# Approximate values from a learned model for materials that may not exist (not calculations)

CsOH (#62), K_Cs, at the allowed chemical potentials that minimize its formation energy | ML-r2SCAN with HSE06 band edges (remark: further charges may be stable) | defect formation energy at mid-gap: 0.2 eV
barium magnesium oxide (BaMg3O4) (#65), Vac_O, at the allowed chemical potentials that minimize its formation energy | ML-r2SCAN with HSE06 band edges (remark: further charges may be stable) | defect formation energy at mid-gap: -0.5 eV
Sr6ScAl(BO3)6 (#148), Vac_O, at the allowed chemical potentials that minimize its formation energy | ML-r2SCAN with HSE06 band edges (remark: further charges may be stable) | defect formation energy at mid-gap: 1.4 eV
Al2CTe (#122), Ag_i | an ML model of the study of a defect (r2SCAN, against HSE06's band edges) (remark: further charges may be stable) | defect formation enthalpy at mid-gap EF under the growth conditions most favourable to the defect: 2.4 eV
LaZn3As3 (P63/mmc), interstitial H | an ML model of the study of a defect (r2SCAN+rVV10, against HSE06's band edges) (remark: further charges may be stable) | defect formation enthalpy at mid-gap EF under the growth conditions most favourable to the defect: 1.4 eV
LiHTeO4 (#7), Sb_Te, at the allowed chemical potentials that minimize its formation energy | ML-r2SCAN with HSE06 band edges (remark: further charges may be stable) | defect formation energy at mid-gap: 0.9 eV
orthorhombic Zr3N4, H_i | an ML model of the study of a defect (r2SCAN, against HSE06's band edges) (remark: further charges may be stable) | defect formation enthalpy at mid-gap EF under the growth conditions most favourable to the defect: 0.7 eV
Y3InS6 (R3), S on In's site, in the growth that favours it most | ML-r2SCAN with HSE06 band edges (remark: further charges may be stable) | defect formation energy at mid-gap: 2.1 eV
LiAgZnSnTe4 (I-4), interstitial H, in the growth that favours it most | ML-r2SCAN with HSE06 band edges (remark: further charges may be stable) | defect formation energy at mid-gap: 1.7 eV
CdSb-type ZnAs, Se_As, at the allowed chemical potentials that minimize its formation energy | ML-r2SCAN with HSE06 band edges (remark: further charges may be stable) | defect formation energy at mid-gap: 1.3 eV
thallium thorium iodide (Tl2ThI6) (#15), Te_I | an ML model of the study of a defect (r2SCAN+rVV10, against HSE06's band edges) (remark: further charges may be stable) | defect formation enthalpy at mid-gap EF under the growth conditions most favourable to the defect: 0.5 eV
cesium potassium aluminum fluoride (Cs2KAl3F12) (#2), Ba_Cs, at the allowed chemical potentials that minimize its formation energy | ML-r2SCAN with HSE06 band edges (remark: further charges may be stable) | defect formation energy at mid-gap: -1.3 eV
holmium magnesium titanium oxide (Ho2MgTiO6) (#14), O_i, at the allowed chemical potentials that minimize its formation energy | ML-r2SCAN with HSE06 band edges (remark: further charges may be stable) | defect formation energy at mid-gap: 2.9 eV
HfTeO4 (#12), Co_Te, at the allowed chemical potentials that minimize its formation energy | ML-r2SCAN+rVV10 with HSE06 band edges (remark: further charges may be stable) | defect formation energy at mid-gap: 1.6 eV
lithium thallium thorium sulfide (Li2Tl2ThS4) (#12), S_Li, at the allowed chemical potentials that minimize its formation energy | ML-r2SCAN with HSE06 band edges (remark: further charges may be stable) | defect formation energy at mid-gap: 1.2 eV
SiO2 (#15), Li_i | an ML model of the study of a defect (r2SCAN, against HSE06's band edges) (remark: further charges may be stable) | defect formation enthalpy at mid-gap EF under the growth conditions most favourable to the defect: -0.2 eV